Machine-learning estimates, not calculations

With surrogate r²SCAN+rVV10, we obtain for BaHBr(001) on InSb(100) a work of separation of 0.47 J/m².
Calculations on PrCd(100) on WO3(001) with surrogate r²SCAN+rVV10 (remark: this method failed a lab check: work of separation) yield a work of separation of 3.83 J/m².
Calculations on I-42d CuInS2(110) on Fm-3m NaCl(110) with surrogate r²SCAN+rVV10 yield a work of separation of 0.67 J/m².
Calculations on Sn(100) on a LaPO4(001) (monazite structure) substrate with surrogate r²SCAN+rVV10 (remark: this method failed a lab check: a work of adhesion's change between two substrates) yield a work of separation of 0.46 J/m².
Calculations on Pnnm CaCl2(110) on Fm-3m Li2Te(111) with surrogate r²SCAN+rVV10 yield a work of separation of 0.28 J/m².
Calculations on TiSi(001) on Sr(10-10) with surrogate r²SCAN+rVV10 yield a work of separation of 1.5 J/m².
Calculations on Fm-3m Co2FeSi(110) on P4/nmm SmSF(001) with surrogate r²SCAN+rVV10 (remark: this method failed a lab check: work of separation) yield a work of separation of 1.59 J/m².
With surrogate r²SCAN+rVV10, we obtain for TaIr3(110) on Si(110) (remark: this method failed a lab check: work of separation) a work of separation of 5.06 J/m².
Calculations on R-3 Mo3Te4(01-12) on Pm-3m NiAl(110) with surrogate r²SCAN+rVV10 yield a work of separation of 0.9 J/m².
Calculations on Ti(0001) on a Li-terminated LiAlO2(101) (γ-LiAlO2 structure) substrate with surrogate r²SCAN+rVV10 (remark: this method failed a lab check: a work of adhesion's change between two substrates) yield a work of separation of 1.35 J/m².
With surrogate r²SCAN+rVV10, we obtain for TlAlF4(001) on K2PdCl4(001) a work of separation of 0.61 J/m².
With surrogate r²SCAN+rVV10, we obtain for MgAu(110) on MgBe2N2(10-11) (remark: this method failed a lab check: work of separation) a work of separation of 0.7 J/m².
With surrogate r²SCAN+rVV10, we obtain for Pt(100) on fcc Co(111) a work of separation of 4.7 J/m².
Calculations on BaNb2O6(010) on Sr2PdO3(001) with surrogate r²SCAN+rVV10 yield a work of separation of 0.63 J/m².
With surrogate r²SCAN+rVV10, we obtain for Ru(0001) on Mo2C(010) a work of separation of 5.13 J/m².
With surrogate r²SCAN+rVV10, we obtain for Sb(0001) on a SiO2(100) (rutile structure) substrate (remark: this method failed a lab check: a work of adhesion's change between two substrates) a work of separation of 0.24 J/m².
With surrogate r²SCAN+rVV10, we obtain for P21/c Ag2SiS3(001) on P-4m2 CdZnTe2(100) [zincblende (110)] a work of separation of 0.37 J/m².
With surrogate r²SCAN+rVV10, we obtain for MgCu2(111) on CaMg2Bi2(10-11) (remark: this method failed a lab check: work of separation) a work of separation of 1.38 J/m².
With surrogate r²SCAN+rVV10, we obtain for ZrGe(010) on ZrSi2(021) a work of separation of 2.49 J/m².
With surrogate r²SCAN+rVV10, we obtain for P63/mmc Os(0001) on R-3m Bi(01-12) a work of separation of 2.68 J/m².
Calculations on Ba(110) on a CaCO3(10−14) (calcite structure) substrate with surrogate r²SCAN+rVV10 (remark: this method failed a lab check: a work of adhesion's change between two substrates) yield a work of separation of 0.54 J/m².
With surrogate r²SCAN+rVV10, we obtain for P63/mmc Li3P(0001) on P63/mmc SrCuAs(0001) a work of separation of 1.22 J/m².
Calculations on SnWO4(010) on Ta2O5(100) with surrogate r²SCAN+rVV10 yield a work of separation of 0.55 J/m².
Calculations on MgCu2(110) on LaCd(110) with surrogate r²SCAN+rVV10 yield a work of separation of 2.38 J/m².